Machine-learning estimates, not calculations

Compound; Theory; Remark; Result
HfW₂(100) on IrGe(001); estimated r²SCAN+rVV10; -; work of interfacial separation 4.9 J m⁻²
TbHg(100) on Li₃P(0001); estimated r²SCAN+rVV10; this method failed a lab check: work of separation; work of interfacial separation 1.3 J m⁻²
LiGa(100) on LaMg₂(110); estimated r²SCAN+rVV10; -; work of interfacial separation 1.7 J m⁻²
KMgF₃(110) with a Ru(0001) overlayer; estimated r²SCAN+rVV10; this method failed a lab check: a work of adhesion's change between two substrates; work of separation (WoS) 0.6 J m⁻²
GaP(110) on DyNiSb(110); estimated r²SCAN+rVV10; -; work of interfacial separation 1.4 J m⁻²
Cmcm Fe3Al2Si4(010) on Pm-3m MgAg(100); estimated r²SCAN+rVV10; -; work of interfacial separation 2.4 J m⁻²
CuBS₂(101) on MgS(100); estimated r²SCAN+rVV10; -; work of interfacial separation 0.6 J m⁻²
HfMo₂(100) on Ti₂AlC(0001); estimated r²SCAN+rVV10; -; work of interfacial separation 4.3 J m⁻²
FeNi(001) on CuBS₂(101); estimated r²SCAN+rVV10; this method failed a lab check: work of separation; work of interfacial separation 2.7 J m⁻²
PaAs₂(001) on Sn(110); estimated r²SCAN+rVV10; -; work of interfacial separation 1.1 J m⁻²
FePd(101) on LaS(100); estimated r²SCAN+rVV10; -; work of interfacial separation 1.9 J m⁻²
PdHg(101) on NdPdBi(100); estimated r²SCAN+rVV10; this method failed a lab check: work of separation; work of interfacial separation 1.6 J m⁻²
CuAl₂(211) on Cu(110); estimated r²SCAN+rVV10; -; work of interfacial separation 3 J m⁻²
polar orthorhombic hafnia-type ZrO₂(110) with an Ir(001) overlayer; estimated r²SCAN+rVV10; this method failed a lab check: a work of adhesion's change between two substrates; work of separation (WoS) 1.8 J m⁻²
Pm-3n Nb3Au(100) on R-3m PtCoO2(0001); estimated r²SCAN+rVV10; -; work of interfacial separation 5.9 J m⁻²
Mo-terminated Mo₃Si(110) with an Al₃Sc(111) overlayer; estimated r²SCAN+rVV10; this method has passed no lab check, and failed one on pairs that react; work of separation (WoS) 3.8 J m⁻²
P21/m MoTe2(001) on Pnma PtSi(100); estimated r²SCAN+rVV10; -; work of interfacial separation 0.8 J m⁻²
WN(0001) on Ta₃N₅(001); estimated r²SCAN+rVV10; this method failed a lab check: work of separation; work of interfacial separation 4 J m⁻²
Al(100) on Cd(101̄1); estimated r²SCAN+rVV10; -; work of interfacial separation 1.5 J m⁻²
Pm-3m TbHg(110) on Pnnm CrB4(001); estimated r²SCAN+rVV10; -; work of interfacial separation 3 J m⁻²
CuAl(101̄) on Na₂Se(111); estimated r²SCAN+rVV10; this method failed a lab check: work of separation; work of interfacial separation 0.8 J m⁻²
Pm-3m NbRh3(100) on P63/mmc NiSb(10-11); estimated r²SCAN+rVV10; -; work of interfacial separation 3.6 J m⁻²
YB₄(100) on NaHoS₂(0001); estimated r²SCAN+rVV10; this method failed a lab check: work of separation; work of interfacial separation 1.8 J m⁻²
Ca₃V₂O₈(100) on SnO₂(101); estimated r²SCAN+rVV10; -; work of interfacial separation 1 J m⁻²